Surrogate-model predictions

When P4/mbm V3B2(100) on Pm-3m ScRh3(110) is calculated with surrogate r²SCAN+rVV10, the work of separation is 5.54 J m⁻².
We ran surrogate r²SCAN+rVV10 on Fd-3m MgCu2(110) on P213 OsSi(100) (remark: this method failed a lab check: work of separation) and found that its work of separation is 3.66 J m⁻².
When the tetragonal MgF2 (110)/cubic ZrO2 (111) interface is calculated with surrogate r²SCAN+rVV10, the work of separation is 0.85 J m⁻².
We ran surrogate r²SCAN+rVV10 on the monoclinic Ga2O3 (100)/cubic CaSe (100) interface and found that its work of separation is 0.45 J m⁻².
We ran surrogate r²SCAN+rVV10 on the hexagonal La (0001)/α-MoB (001) interface and found that its work of separation is 3.2 J m⁻².
We ran surrogate r²SCAN+rVV10 on the CsCl-type TmTl (100)/B2 TiRe (100) interface and found that its work of separation is 3.69 J m⁻².
We ran surrogate r²SCAN+rVV10 on Y(0001) on YTaO4(010) (M′-fergusonite structure) (remark: this method failed a lab check: a work of adhesion's change between two substrates) and found that its work of separation is 1.55 J m⁻².
We ran surrogate r²SCAN+rVV10 on Pmmn Ag3Sn(001) on P42/mnm MnO2(110) (remark: this method failed a lab check: work of separation) and found that its work of separation is 1.37 J m⁻².
When the tetragonal Ti2N (110)/hexagonal ZnO (11-20) interface is calculated with surrogate r²SCAN+rVV10 (remark: this method failed a lab check: work of separation), the work of separation is 3.5 J m⁻².
We ran surrogate r²SCAN+rVV10 on the hexagonal Ti (10-11)/rhombohedral Ti2O3 (01-12) interface and found that its work of separation is 2.85 J m⁻².
We ran surrogate r²SCAN+rVV10 on the cubic RuAl (110)/trigonal Co2AlSi2 (0001) interface and found that its work of separation is 3.87 J m⁻².
We ran surrogate r²SCAN+rVV10 on Ga(010) on Al2O3(0001) (corundum structure) (remark: this method failed a lab check: a work of adhesion's change between two substrates) and found that its work of separation is 0.92 J m⁻².
We ran surrogate r²SCAN+rVV10 on F-43m CuBr(110) on P4/nmm CaHI(001) and found that its work of separation is 0.18 J m⁻².
We ran surrogate r²SCAN+rVV10 on the tetragonal Zr2Ni (211)/hexagonal MoTe2 (0001) interface (remark: this method failed a lab check: work of separation) and found that its work of separation is 1.38 J m⁻².
When the monoclinic Nb2O5 (100)/rhombohedral RhF3 (01-12) interface is calculated with surrogate r²SCAN+rVV10, the work of separation is 1.36 J m⁻².
We ran surrogate r²SCAN+rVV10 on a Ru (0001) coating on Sn-terminated Ti2SnC (0001) (211 MAX type) (remark: this method has passed no lab check, and failed one on pairs that react) and found that its work of separation is 3.88 J m⁻².
When the cubic LiBr (110)/rhombohedral LaAlO3 (10-14) interface is calculated with surrogate r²SCAN+rVV10, the work of separation is 0.83 J m⁻².
We ran surrogate r²SCAN+rVV10 on I4mm Pb2ZrTiO6(100) [perovskite (110)] on P42/mnm MnF2(100) and found that its work of separation is 1.34 J m⁻².
When P63/mmc Ti(10-10) on R-3m NaHF2(01-12) is calculated with surrogate r²SCAN+rVV10 (remark: this method failed a lab check: work of separation), the work of separation is 0.86 J m⁻².
We ran surrogate r²SCAN+rVV10 on the orthorhombic Co2Si (001)/cubic LaPt2 (111) interface and found that its work of separation is 3.28 J m⁻².
When the tetragonal CuMnAs (100)/rhombohedral RbSmSe2 (0001) interface is calculated with surrogate r²SCAN+rVV10 (remark: this method failed a lab check: work of separation), the work of separation is 0.29 J m⁻².
We ran surrogate r²SCAN+rVV10 on P63/mcm Zr5Si3(10-11) on Pm-3m MgAu(110) and found that its work of separation is 2.26 J m⁻².
When the pyrite-type PdAs2 (100)/fcc Ag (100) interface is calculated with surrogate r²SCAN+rVV10, the work of separation is 1.72 J m⁻².
We ran surrogate r²SCAN+rVV10 on the cubic TaN (100)/cubic LuPd (100) interface and found that its work of separation is 2.8 J m⁻².